Machine-learning estimates, not calculations

Compound, Symmetry, Case, Method, Remark, Result
wurtzite AlN, -, complex of the N_i defect and a single Zn atom replacing Al at nearest-neighbour separation, surrogate HSE06, -, fixed-charge binding energy (q = +1) 1.41 eV
rhombohedral LaAlO3, -, nearest-neighbour configuration of Be occupying one La site and Ag substituting for Al, ML-predicted HSE06, shallow levels aren't counted, transition level above valence band (-1/-2) 1.35 eV
B1 MgO, -, interstitial manganese beside substitutional titanium on the magnesium sublattice, ML-predicted HSE06, shallow levels aren't counted, transition level above valence band (+4/+3) 2.08 eV
beta-Ga2O3, C2/m, interstitial Na atom in the first coordination shell of substitutional I on the O site, ML-predicted HSE06, -, neutral binding energy -0.24 eV
Si2N2O, Cmc21, Li occupying one Si site with the C_N substitutional defect as its nearest neighbour, ML-predicted HSE06, shallow levels aren't counted, location of ε(0/-1) above the valence band edge 1.98 eV
baddeleyite (ZrO2), -, W on the Zr site beside In replacing a Zr atom, surrogate HSE06, -, binding energy (positive if they attract) (In_Zr(-1) + W_Zr(-1) → In_Zr–W_Zr(-2)) -0.11 eV
rutile GeO2, P42/mnm, one Cu atom in place of a host Ge atom and the Ba-on-Ge substitution side by side, ML-HSE06, -, binding energy (positive if they attract) (Fermi level at mid-gap) 0.57 eV
BAs, F-43m, "interstitial Ni atoms carrying total charge +2, zinc-blende", surrogate r2SCAN, -, migration barrier 1.87 eV
wurtzite GaN, -, one Mg atom in place of a host Ga atom with the Ba-on-Ga substitution as its nearest neighbour, estimated HSE06, -, "energy lowering upon pairing, Ba_Ga(+1) + Mg_Ga(-1) → Ba_Ga–Mg_Ga(0) 0.79 eV"
4H-SiC, P63mc, "Ba on Si's site next to vanadium (V, which isn't a vacancy) on Si's site", ML-hybrid DFT (HSE06), shallow levels aren't counted, transition level above valence band (+2/+1) 0.1 eV
monoclinic HfO2, -, substitutional I on the O site directly beside a vacant O site, estimated HSE06, shallow levels aren't counted, +1/-1 level relative to the VBM 4.87 eV
zircon (ZrSiO4), -, Zn_Zr substitutional defect next to Ag substituting for Zr, estimated HSE06, shallow levels aren't counted, -3/-4 ionization level above the VBM 2.32 eV
zinc-blende InP, -, nearest-neighbour configuration of substitutional C on the P site and one Cu atom in an interstitial position, ML-estimated HSE06, -, neutral binding energy 1.93 eV
cubic GaAs, -, Br on As's site next to In on Ga's site, estimated HSE06, -, binding energy of the neutral pair 0.29 eV
α-quartz SiO2, -, single Nb atom replacing Si in the first coordination shell of interstitial N, ML-predicted HSE06, shallow levels aren't counted, position of the +2/+1 level above the VBM 0.95 eV
θ-Al2O3, -, Mo_Al-Zn_Al pair, ML-HSE06, shallow levels aren't counted, transition level for -1/-2 relative to the VBM 6.31 eV
In2O3, Ia-3, "Pd on interstitial sites in the +3 charge state, bixbyite", ML-estimated HSE06, -, diffusion barrier 1.25 eV
"crystalline InGaZnO4, with Ga and Zn ordered in rows", -, complex of Cd replacing a Ga atom and O substituting for Zn, surrogate HSE06, shallow levels aren't counted, E(0/-1) − E_VBM 1.96 eV
CaF2, Fm-3m, nearest-neighbor pair of strontium on the calcium site and substitutional calcium on the fluorine sublattice, estimated HSE06, -, binding energy (Fermi level at the conduction band's bottom) 0.47 eV
diamond cubic Si, Fd-3m, interstitial Co paired with a N_i interstitial, ML-predicted HSE06, -, charge-neutral pair binding energy 1.79 eV
rutile TiO2, P42/mnm, nearest-neighbor pair of a Sc atom occupying a Ti site and Br in place of one O atom, estimated HSE06, -, fixed-charge binding energy for Br_O(+3) + Sc_Ti(+1) → Br_O–Sc_Ti(+4) 0.5 eV
"hafnon, HfSiO4", -, Ta-on-Si substitution directly beside a single F interstitial, estimated HSE06, shallow levels aren't counted, ε(+1/0) above the valence band maximum 0.99 eV
fcc Pt, -, Cr substituting Pt and migrating via a Pt vacancy, surrogate r2SCAN, -, kinetic barrier to long-range diffusion 1.25 eV
zinc-blende ZnS, -, interstitial Cu and Ag occupying one Zn site on neighbouring sites, surrogate HSE06, shallow levels aren't counted, 0/-2 level below the conduction band minimum 0.02 eV